To the reader: each result here is what a machine-learned model estimates the named functional would give, not a calculation or measurement. Some random noise has been added.

For a H–Mg defect pair (Hᵢ–Mg_Ge) in diamond-cubic germanium (No. 227), the ML-HSE06 hybrid DFT association energy (positive means attraction) for neutral defects is 1.6 eV.
The entry for Sc on Si's site next to vanadium on Si's site in diamond cubic Si (Fd-3m) records the ML-HSE06 hybrid DFT complex binding energy for neutral defects (energy released on pairing) as 3.26 eV.
With the ML-HSE06 hybrid DFT functional, the complex binding energy (neutral defects, positive if bound) for interstitial Fe next to interstitial N in diamond cubic Si (Fd-3m) works out to 1.13 eV.
ML-HSE06 hybrid DFT predicts the capture energy (drop in energy on adding one neutral interstitial to the neutral cluster) for the defect in germanium (Ge) made by adding the H_i defect to a vacancy with four Te on neighbouring lattice sites to be 1.38 eV.
This section concerns Nb on Si's site next to interstitial Cu in zinc-blende SiGe (F-43m, an ordered alloy), whose E_bind (positive means attraction) for neutral defects in ML-HSE06 hybrid DFT is about 2.7 eV.
With exchange and correlation described by ML-HSE06 hybrid DFT, the E_bind (neutral defects, energy cost of separating the pair) for hafnium at an interstitial site neighboring nickel at the silicon position in zinc blende SiGe (#216, ordered mixed crystal) is about 2.52 eV.
The ML-HSE06 hybrid DFT prediction for the binding energy of the complex (neutral pair from neutral constituents, positive means attraction) of a substitutional Zr impurity next to Al at an interstitial site in diamond-cubic Ge (Fd-3m) is 3.0 eV.
For the association energy (positive means attraction) for neutral defects for a complex of an interstitial nitrogen atom and an interstitial hydrogen atom (N$_{i}$–H$_{i}$) in α-germanium, the ML-HSE06 hybrid DFT value is 2.8 eV.
Result for the Sr$_{Si}$–Zr$_{i}$ pair in zinc blende GeSi (an ordered alloy), ML-HSE06 hybrid DFT level, binding energy (positive if they attract) (between neutral defects): 2.5 eV.
